Neither calculated nor measured, every value below is a machine-learned model's estimate of what the named method would find. Some random noise has been added.

Within the ML-predicted r2SCAN approximation, the relaxed work of separation for the Re(0001)/Hf-ended orthorhombic perovskite-type SrHfO3(010) stack with H at a coverage of 0.80 ML between the layers (remark: not checked against measurements) takes the value 0.2 J/m².
Method: ML-predicted r2SCAN; property: relaxed work of separation (impurity left on the energetically preferred surface); structure: an overlayer of La(001) on La2O3(0001) (A-type sesquioxide structure) with 5.2 N atoms per square nanometre at the buried interface (remark: not checked against measurements); value: 1.2 J/m2.
In this work, the impurity-modified work of separation for the Au(001)/rutile-type IrO2(110) boundary decorated with O at 1/4 monolayer coverage (remark: not checked against measurements) at the ML-predicted r2SCAN level is 0.8 J/m2.
The short answer is that the ML-predicted r2SCAN+rVV10 relaxed separation work (lower of the values for leaving the impurity on the film or on the substrate) for 4H-type SiC(11-20) covered first with a sheet density of 1.0e15 N atoms per cm² and then with CuAu(101) (remark: this method failed its lab check) is 1.6 J/m².
The entry for the Ca(111)/TiN(110) (rock salt structure) interface with 5.0 C atoms per square nanometre (remark: this method has passed no lab check, and failed one on pairs that react) records the ML-predicted r2SCAN+rVV10 relaxed work of separation (impurity left on the energetically preferred surface) as 2.7 J/m2.
With exchange and correlation described by ML-predicted r2SCAN, the work of adhesion (energy per area to part the interface into relaxed surfaces, leaving the impurity where the energy is lower) for Sb(0001) on monazite-type LaPO4(010) with S at 1/2 monolayer coverage between them (remark: not checked against measurements) is 0.0 J/m².
Using ML-predicted r2SCAN, we find that the relaxed film-substrate work of separation for the interface between Cu(001) and rock salt-type TaN(001) containing 10.4 Cr atoms per square nanometre (remark: not checked against measurements) is about 3.0 J/m2.
